Read every value below as a machine-learned estimate of what the stated method would give, not as a calculation or measurement. Some random noise has been added.

The short answer is that the estimated r²SCAN best-site segregation energy for a single Au interstitial where La meets Ge (110) (remark: an idealized interface) is -3.9 eV.
With the estimated r²SCAN functional, the segregation energy (minimum dopant energy over interface sites minus its energy within the semiconductor) for Ta at an interstitial site at the interface between Mo (bcc) and Si (110) (remark: an idealized interface) works out to -3.1 eV.
The short answer is that the estimated r²SCAN interfacial segregation energy (energy at the preferred interface site, taking the semiconductor interior as zero) for Gd5Si3 on Si (111) with Al on a host lattice site at the interface (remark: an idealized interface) is -0.7 eV.
As for a film of Ta (110) on Co2Si-type Ni2Si (100) with B at an areal density of 12.9 nm^-2 at the interface (remark: this method has passed no lab check, and failed one on pairs that react), the relaxed interfacial work of separation with estimated r²SCAN+rVV10 comes out at 4.4 J m-2.
Estimated HSE06 predicts the binding energy of the complex (positive if bound) for neutral defects for Te on O's site next to interstitial Ru in ceria (CeO2) (Fm-3m) to be -0.43 eV.
Estimated r²SCAN | a single Se atom replacing Si at the interface of Co on SiGe (110) (remark: an idealized interface) | segregation energy (minimum dopant energy over interface sites minus its energy within the semiconductor) | -2.1 eV
The interfacial dopant segregation energy that estimated r²SCAN assigns to the Bi-on-Si substitution at the Si (110) face beneath a layer of Gd3Si5 (AlB2 type with ordered vacancies) (remark: an idealized interface) is about -1.7 eV.
Here the interstitial binding energy (relative to the existing neutral cluster and a distant neutral interstitial, positive if bound) for a single Nb interstitial bound to a single Bi2V defect in silicon is given by estimated HSE06 as 2.1 eV.
For the interface segregation energy (lowest-energy interface site minus semiconductor bulk site) of the Ge-on-Si substitution sitting between the V3Ge film and the Si (100) surface (remark: an idealized interface), estimated r²SCAN yields -0.2 eV.
Density functional theory with estimated HSE06 puts the binding energy (positive if they attract) (between neutral defects) for a tungsten substitutional on gallium next to an aluminum interstitial in 3C-gallium phosphide at about 1.95 eV.
When a Pt–Cu defect pair (Pt_Si–Cu_i) in zinc blende Si0.5Ge0.5 (an ordered alloy) is treated with estimated HSE06, the binding energy of the complex for neutral defects (energy released on pairing) is about 1.7 eV.
With estimated HSE06, the complex binding energy for neutral defects (energy released on pairing) for a pair made of fluorine on a lattice site and fluorine on a lattice site in germanium is 2.13 eV.
In the case of Ni in an interstitial position paired with a substitutional Y dopant in Si, the pair binding energy (neutral pair from neutral constituents, energy cost of separating the pair) from estimated HSE06 is about 2.12 eV.
For reference, the estimated HSE06 total binding energy for a single As2BiV defect in diamond-cubic Ge (Fd-3m) (remark: all defects neutral) is 5.0 eV.
For reference, the estimated r²SCAN relaxed separation work (lower of the values for leaving the impurity on the film or on the substrate) for Au (001) on B-ended aluminium diboride-type NbB2 (0001) with O at a coverage of 0.75 ML between them (remark: not checked against measurements) is 0.3 J m-2.
